{"compound": "Ca₂PN₃", "space_group": "Cmc2₁", "system": "lithium dopant on a calcium site", "method": "ML-HSE06 hybrid DFT", "remark": "further charges may be stable", "charge-state transition level (0/−) referenced to the VBM [eV]": 0.28}